Estimated by a model fitted to DFT

surrogate r²SCAN+rVV10 predicts that Bi₂In₄S₉(100) [P2₁/m] covered by AgBr(100) [Fm-3m] has a work of separation W_sep of 0.38 J/m^2.
surrogate r²SCAN+rVV10 predicts that LaTaO₄(001) [P2₁/c] covered by NdRhO₃(100) [Pnma] has a work of separation W_sep of 1.93 J/m^2.
surrogate r²SCAN+rVV10 predicts that Pt(111) [Fm-3m] covered by Pt₂Ge(10-11) [P-62m] has a work of separation W_sep of 3.25 J/m^2.
surrogate r²SCAN+rVV10 gives Re(0001) on Mo2N(100) (anti-anatase structure) (remark: this method has passed no lab check, and failed one on pairs that react) a work of separation W_sep of 4.09 J/m^2.
surrogate r²SCAN+rVV10 gives Mo₂N(001) [I4₁/amd] covered by Cu(110) [Fm-3m] a work of separation W_sep of 2.93 J/m^2.
surrogate r²SCAN+rVV10 gives XeIF₇(001) [I4/m] covered by Co(100) [Fm-3m] (remark: this method failed a lab check: work of separation) a work of separation W_sep of 0.36 J/m^2.
surrogate r²SCAN+rVV10 gives Ga₂O₃(0001) [R-3c] covered by CoGa₃(111) [P4₂/mnm] (remark: this method failed a lab check: work of separation) a work of separation W_sep of 1.72 J/m^2.
surrogate r²SCAN+rVV10 gives TiO₂(100) [P4₂/mnm] covered by AlB₂(10-12) [P6/mmm] (remark: this method failed a lab check: work of separation) a work of separation W_sep of 1.27 J/m^2.
surrogate r²SCAN+rVV10 predicts that WN(10-10) [P-6m2] covered by SmRh(110) [Pm-3m] has a work of separation W_sep of 2.67 J/m^2.
surrogate r²SCAN+rVV10 gives BaNb₄O₆(100) [P4/mmm] covered by Pd(100) [Fm-3m] a work of separation W_sep of 3.51 J/m^2.
surrogate r²SCAN+rVV10 predicts that Au(100) [Fm-3m] covered by Co₂MnSi(111) [Fm-3m] has a work of separation W_sep of 3.14 J/m^2.
surrogate r²SCAN+rVV10 predicts that Ta₂Si(211) [I4/mcm] covered by Ni(111) [Fm-3m] has a work of separation W_sep of 4.64 J/m^2.
surrogate r²SCAN+rVV10 gives the Pt(111)/B₂O₃(01−11) interface (remark: this method failed a lab check: a work of adhesion's change between two substrates) a work of separation W_sep of 0.4 J/m^2.
surrogate r²SCAN+rVV10 predicts that Yb(110) [Fm-3m] covered by Sn(110) [I4₁/amd] has a work of separation W_sep of 2.3 J/m^2.
surrogate r²SCAN+rVV10 gives Pm-3m CoAl(100) on P63/mmc TlInS2(0001) (remark: this method failed a lab check: work of separation) a work of separation W_sep of 1.14 J/m^2.
surrogate r²SCAN+rVV10 predicts that MgTiO₃(0001) [R-3] covered by InTe(100) [Fm-3m] (remark: this method failed a lab check: work of separation) has a work of separation W_sep of 0.58 J/m^2.
surrogate r²SCAN+rVV10 gives RbBr(100) [Fm-3m] covered by ScN(100) [Fm-3m] a work of separation W_sep of 0.28 J/m^2.
surrogate r²SCAN+rVV10 gives NdZn(110) [Pm-3m] covered by ZrAl₃(001) [I4/mmm] a work of separation W_sep of 2.34 J/m^2.
surrogate r²SCAN+rVV10 gives Pm-3m LaMg(110) on P-3m1 Ta2C(0001) a work of separation W_sep of 2.91 J/m^2.
surrogate r²SCAN+rVV10 predicts that C2/m SrBi2O4(100) on Fm-3m Cs2SnCl6(110) has a work of separation W_sep of 0.18 J/m^2.
surrogate r²SCAN+rVV10 predicts that Ti₆Ge₅(110) [Ibam] covered by Rh(111) [Fm-3m] has a work of separation W_sep of 5.03 J/m^2.
surrogate r²SCAN+rVV10 predicts that SnS₂(0001) [P-3m1] covered by Ta₂C(01-11) [P-3m1] (remark: this method failed a lab check: work of separation) has a work of separation W_sep of 2.48 J/m^2.
surrogate r²SCAN+rVV10 predicts that W₂C(101) [Pbcn] covered by ThNi₂(10-10) [P6/mmm] has a work of separation W_sep of 4.97 J/m^2.
surrogate r²SCAN+rVV10 gives PtAs₂(100) [Pa-3] covered by AlSb(100) [F-43m] a work of separation W_sep of 1.52 J/m^2.